Surrogate-model predictions

At the estimated r²SCAN+rVV10 level, the Ir(111)/CaTe(100) interface (remark: this method failed a lab check: work of separation) shows a separation work of 1.56 J m-2. At the estimated r²SCAN+rVV10 level, the PdGe(011)/Mo$_2$N(001) interface shows a separation work of 2.49 J m-2. At the estimated r²SCAN+rVV10 level, Pmmn RuB2(100) on R-3 Te4O9(0001) (remark: this method failed a lab check: work of separation) shows a separation work of 1.57 J m-2. At the estimated r²SCAN+rVV10 level, Pnma Sb2Se3(101) on Fm-3m SrF2(110) shows a separation work of 0.22 J m-2. According to estimated r²SCAN+rVV10, the Fe(111)/fcc Co(110) interface has a separation work of 5.35 J m-2. According to estimated r²SCAN+rVV10, R-3 MgPSe3(0001) on P63/mmc InSe(0001) has a separation work of 0.21 J m-2. According to estimated r²SCAN+rVV10, the KAs(001)/Ge(100) interface has a separation work of 0.72 J m-2. At the estimated r²SCAN+rVV10 level, Fm-3m Ir(111) on I41/amd SrCu2O2(100) (remark: this method failed a lab check: work of separation) shows a separation work of 1.98 J m-2. According to estimated r²SCAN+rVV10, the HoTe(100)/hexagonal Co(0001) interface has a separation work of 2.14 J m-2. At the estimated r²SCAN+rVV10 level, the YB$_6$(110)/rhombohedral MoS$_2$(0001) interface (remark: this method failed a lab check: work of separation) shows a separation work of 1.07 J m-2. According to estimated r²SCAN+rVV10, the Ti$_8$C$_5$(01$\bar{1}$2)/BaSnO$_3$(110) interface (remark: this method failed a lab check: work of separation) has a separation work of 3.9 J m-2. According to estimated r²SCAN+rVV10, the Ba$_3$Nb$_2$O$_8$(01$\bar{1}$2)/SmSI(0001) interface has a separation work of 0.3 J m-2. At the estimated r²SCAN+rVV10 level, the Rb$_2$O(111)/Sb$_2$Se$_3$(100) interface shows a separation work of 0.33 J m-2. At the estimated r²SCAN+rVV10 level, the NiGe(001)/Rb$_2$TeCl$_6$(110) interface (remark: this method failed a lab check: work of separation) shows a separation work of 0.36 J m-2. According to estimated r²SCAN+rVV10, the V(110)/NiAs(10$\bar{1}$1) interface has a separation work of 4.1 J m-2. At the estimated r²SCAN+rVV10 level, P63/mmc Hf(10-10) on P63/mmc Re(10-10) shows a separation work of 5.3 J m-2.